Surrogate-model predictions

P6/mmm LaGa2(10-11) on Cmcm BaZnOS(110)
functional: ML-r²SCAN+rVV10
remark: this method failed a lab check: work of separation
ideal work of separation: 1.56 J/m2

LaCd(110)/SrHCl(001)
functional: ML-r²SCAN+rVV10
remark: this method failed a lab check: work of separation
ideal work of separation: 0.41 J/m2

CuZn(110) on rock salt-structured LiCl(110)
functional: ML-r²SCAN+rVV10
remark: this method failed a lab check: a work of adhesion's change between two substrates
ideal work of separation: 0.41 J/m2

P63/mmc Be(0001) on P63/mmc Ti2InN(0001)
functional: ML-r²SCAN+rVV10
ideal work of separation: 4.46 J/m2

Pm-3m MgPd(111) on R-3m RbTmS2(0001)
functional: ML-r²SCAN+rVV10
remark: this method failed a lab check: work of separation
ideal work of separation: 0.46 J/m2

SnO2(110)/AgScSe2(10-10)
functional: ML-r²SCAN+rVV10
ideal work of separation: 1.73 J/m2

ScPt3(111)/Hf3Al3C5(0001)
functional: ML-r²SCAN+rVV10
ideal work of separation: 4.28 J/m2

Mo2B(001)/SrNbO3(101)
functional: ML-r²SCAN+rVV10
ideal work of separation: 4.42 J/m2

P6/mmm YCu5(0001) on Pm-3n Nb3Au(111)
functional: ML-r²SCAN+rVV10
ideal work of separation: 3.59 J/m2

HfC(100)/KI(100)
functional: ML-r²SCAN+rVV10
remark: this method failed a lab check: work of separation
ideal work of separation: 0.32 J/m2

P63/mmc Ru2B3(10-12) on Pnma IrSi(011)
functional: ML-r²SCAN+rVV10
ideal work of separation: 3.63 J/m2

LaNi2(111)/ZrB12(111)
functional: ML-r²SCAN+rVV10
ideal work of separation: 4.54 J/m2

HfIr3(100)/Sn(110)
functional: ML-r²SCAN+rVV10
ideal work of separation: 3.87 J/m2

P4/nmm BiOF(001) on Pnma BaI2(100)
functional: ML-r²SCAN+rVV10
ideal work of separation: 0.33 J/m2

TbTe(100)/MgF2(100)
functional: ML-r²SCAN+rVV10
remark: this method failed a lab check: work of separation
ideal work of separation: 0.51 J/m2

Cu3Au(111) on Ta2C(0001) (anti-CdI2 structure)
functional: ML-r²SCAN+rVV10
remark: this method has passed no lab check, and failed one on pairs that react
ideal work of separation: 4.32 J/m2